Machine-learning estimates, not calculations

{"compound": "Pm-3m TbHg(111) on P63/mmc La(0001)", "method": "estimated r2SCAN+rVV10", "work of separation (WoS) [J/m2]": 2.11}
{"compound": "film of tetragonal TaAs(103) on D03 Fe3Al(111)", "method": "estimated r2SCAN+rVV10", "work of separation (WoS) [J/m2]": 2.78}
{"compound": "Pnma Ca2SiO4(100) on R-3m NaHF2(01-12)", "method": "estimated r2SCAN+rVV10", "work of separation (WoS) [J/m2]": 0.9}
{"compound": "Fm-3m Pt(110) on I4/mmm Sr3Ti2O7(001)", "method": "estimated r2SCAN+rVV10", "remark": "this method failed a lab check: work of separation", "work of separation (WoS) [J/m2]": 1.9}
{"compound": "film of rhombohedral LaAlO3(11-20) on cubic KCl(110)", "method": "estimated r2SCAN+rVV10", "work of separation (WoS) [J/m2]": 0.54}
{"compound": "R-3m PtTe(0001) on Fm-3m LaBi(100)", "method": "estimated r2SCAN+rVV10", "work of separation (WoS) [J/m2]": 0.77}
{"compound": "film of monoclinic NbTe2(20-1) on palmierite-type Sr3V2O8(0001)", "method": "estimated r2SCAN+rVV10", "remark": "this method failed a lab check: work of separation", "work of separation (WoS) [J/m2]": 0.38}
{"compound": "P4/mmm TaRu(101) on Cc Cu2SnS3(010)", "method": "estimated r2SCAN+rVV10", "remark": "this method failed a lab check: work of separation", "work of separation (WoS) [J/m2]": 2.93}
{"compound": "film of cubic NdSe(100) on 1:2 ordered perovskite Ba3MgNb2O9(01-11)", "method": "estimated r2SCAN+rVV10", "remark": "this method failed a lab check: work of separation", "work of separation (WoS) [J/m2]": 2.11}
{"compound": "film of fcc Al(100) on bcc Nb(111)", "method": "estimated r2SCAN+rVV10", "work of separation (WoS) [J/m2]": 3.7}
{"compound": "W(110)/diamond-type C(111) interface", "method": "estimated r2SCAN+rVV10", "remark": "this method failed its lab check", "interfacial cleavage energy [J/m2]": 2.97}
{"compound": "film of CsCl-type HoHg(111) on hexagonal WC(10-11)", "method": "estimated r2SCAN+rVV10", "work of separation (WoS) [J/m2]": 3.12}
{"compound": "film of rhombohedral Pt3Te4(0001) on hexagonal ScTe(10-10)", "method": "estimated r2SCAN+rVV10", "work of separation (WoS) [J/m2]": 0.41}
{"compound": "film of WC-type MoP(10-11) on tetragonal Ba2ZnN2(101)", "method": "estimated r2SCAN+rVV10", "remark": "this method failed a lab check: work of separation", "work of separation (WoS) [J/m2]": 1.28}
{"compound": "film of cubic CrN(100) on tetragonal Ba3In2O6(001)", "method": "estimated r2SCAN+rVV10", "work of separation (WoS) [J/m2]": 1.39}
{"compound": "film of WC-type MoP(10-10) on orthorhombic PdSi(101)", "method": "estimated r2SCAN+rVV10", "work of separation (WoS) [J/m2]": 1.87}
{"compound": "film of hexagonal Tc(0001) on rhombohedral LaCuO3(01-12)", "method": "estimated r2SCAN+rVV10", "work of separation (WoS) [J/m2]": 4.82}
{"compound": "film of orthorhombic ScGe2(010) on rosiaite-type PbSb2O6(10-12)", "method": "estimated r2SCAN+rVV10", "remark": "this method failed a lab check: work of separation", "work of separation (WoS) [J/m2]": 2.89}
{"compound": "film of hexagonal Ti(0001) on cubic PdCu3(111)", "method": "estimated r2SCAN+rVV10", "work of separation (WoS) [J/m2]": 4.31}
{"compound": "film of hexagonal Si3N4(10-10) on orthorhombic CuSbS2(001)", "method": "estimated r2SCAN+rVV10", "work of separation (WoS) [J/m2]": 1.19}
{"compound": "film of B2 TiRe(100) on tetragonal KrF2(112)", "method": "estimated r2SCAN+rVV10", "remark": "this method failed a lab check: work of separation", "work of separation (WoS) [J/m2]": 6.81}
{"compound": "film of monoclinic Al2O3(100) on tetragonal Pb2ZrTiO6(100) [perovskite (110)]", "method": "estimated r2SCAN+rVV10", "work of separation (WoS) [J/m2]": 0.85}
{"compound": "CuPd(110)/Zr-terminated Zr2SnC(0001) interface", "method": "estimated r2SCAN+rVV10", "remark": "this method has passed no lab check, and failed one on pairs that react", "interfacial cleavage energy [J/m2]": 4.41}
{"compound": "film of tetragonal BaNb4O6(001) on cubic antiperovskite Ca3PN(100)", "method": "estimated r2SCAN+rVV10", "remark": "this method failed a lab check: work of separation", "work of separation (WoS) [J/m2]": 1.94}